Estimated by a model fitted to DFT

crystal; method; remark; result
Ni3P(101) [I-4] covered by Zr3AlN(010) [Cmcm]; ML-estimated r2SCAN+rVV10; -; separation work 4.48 J/m2
P6/mmm LaGa2(0001) on Fm-3m Ca(111); ML-estimated r2SCAN+rVV10; -; separation work 1.91 J/m2
ScSb(100) [Fm-3m] covered by Ru5Si3(010) [Pbam]; ML-estimated r2SCAN+rVV10; -; separation work 2.26 J/m2
Fd-3m MgCu2(100) on P43212 ZnP2(001); ML-estimated r2SCAN+rVV10; this method failed a lab check: work of separation; separation work 1.82 J/m2
interface between Na(110) and N-terminated Ta2N(0001); ML-estimated r2SCAN+rVV10; this method has passed no lab check, and failed one on pairs that react; ideal work of separation (W_sep) 1.41 J/m2
Tc(0001) [P63/mmc] covered by YCu5(10-10) [P6/mmm]; ML-estimated r2SCAN+rVV10; -; separation work 3.37 J/m2
MnSb(10-10) [P63/mmc] covered by Ni3Se2(11-20) [R32]; ML-estimated r2SCAN+rVV10; -; separation work 2.28 J/m2
I4/mmm TiH2(101) on Fm-3m K2Se(111); ML-estimated r2SCAN+rVV10; this method failed a lab check: work of separation; separation work 0.31 J/m2
Pb(100) [Fm-3m] covered by Ti2N(110) [P42/mnm]; ML-estimated r2SCAN+rVV10; -; separation work 2.58 J/m2
CaCrO4(110) [I41/amd] covered by Co(10-11) [P63/mmc]; ML-estimated r2SCAN+rVV10; this method failed a lab check: work of separation; separation work 1.43 J/m2
Im-3m Nb(110) on Pnma GdScO3(001); ML-estimated r2SCAN+rVV10; this method failed a lab check: work of separation; separation work 2.45 J/m2
Ba3P4(110) [Fdd2] covered by V8N(110) [P42/mnm]; ML-estimated r2SCAN+rVV10; this method failed a lab check: work of separation; separation work 2.77 J/m2
interface between RuAl(110) and quartz-structured GeO2(0001); ML-estimated r2SCAN+rVV10; this method failed a lab check: a work of adhesion's change between two substrates; ideal work of separation (W_sep) 0.56 J/m2
W(111) [Pm-3n] covered by NiMnSb(111) [F-43m]; ML-estimated r2SCAN+rVV10; -; separation work 4.89 J/m2
Fm-3m Ni(100) on Pnnm Zr2Se(110); ML-estimated r2SCAN+rVV10; -; separation work 4 J/m2
Pnnm PtGe2(101) on Pm-3m ScPd3(100); ML-estimated r2SCAN+rVV10; -; separation work 3.05 J/m2
TaB2(10-12) [P6/mmm] covered by ScSi(010) [Cmcm]; ML-estimated r2SCAN+rVV10; -; separation work 2.67 J/m2
TaMoN(001) [P4/nmm] covered by V3Ge(100) [Pm-3n]; ML-estimated r2SCAN+rVV10; -; separation work 2.61 J/m2
Sc2C(0001) [P-3m1] covered by Tm(0001) [P63/mmc]; ML-estimated r2SCAN+rVV10; -; separation work 2.44 J/m2
GeSb2Te4(0001) [R-3m] covered by ZrS2(0001) [P-3m1]; ML-estimated r2SCAN+rVV10; -; separation work 0.27 J/m2
PtIn2(110) [Fm-3m] covered by TaB(001) [Cmcm]; ML-estimated r2SCAN+rVV10; -; separation work 2.99 J/m2
KMgF3(100) [Pm-3m] covered by ZrAl3(001) [I4/mmm]; ML-estimated r2SCAN+rVV10; this method failed a lab check: work of separation; separation work 0.67 J/m2
Pm-3m TiTc(110) on P2/c InNbO4(110); ML-estimated r2SCAN+rVV10; this method failed a lab check: work of separation; separation work 2.41 J/m2
LaCuO2(11-20) [R-3m] covered by PdSi(101) [Pnma]; ML-estimated r2SCAN+rVV10; this method failed a lab check: work of separation; separation work 0.98 J/m2
interface between Pd(111) and TiB(101); ML-estimated r2SCAN+rVV10; this method has passed no lab check, and failed one on pairs that react; ideal work of separation (W_sep) 4.09 J/m2
BeF2(10-11) [P3121] covered by KO(110) [Cmce]; ML-estimated r2SCAN+rVV10; -; separation work 1.24 J/m2
Ta3N5(110) [Cmcm] covered by HoMg(100) [Pm-3m]; ML-estimated r2SCAN+rVV10; this method failed a lab check: work of separation; separation work 3.09 J/m2
WSi2(101) [I4/mmm] covered by Pb(111) [Fm-3m]; ML-estimated r2SCAN+rVV10; -; separation work 1.58 J/m2
InTaO4(010) [P2/c] covered by Zr3GeO8(001) [I-42m]; ML-estimated r2SCAN+rVV10; -; separation work 2.39 J/m2
YVO4(100) [I41/amd] covered by Pd2Si(10-10) [P-62m]; ML-estimated r2SCAN+rVV10; this method failed a lab check: work of separation; separation work 0.96 J/m2
Au(001) on TiSi-ended Ti5Si3(10−11) (Mn5Si3 structure); ML-estimated r2SCAN+rVV10; this method has passed no lab check, and failed one on pairs that react; ideal work of separation (W_sep) 3.16 J/m2
Fm-3m TbN(100) on P63/mmc MnTe(0001); ML-estimated r2SCAN+rVV10; -; separation work 0.47 J/m2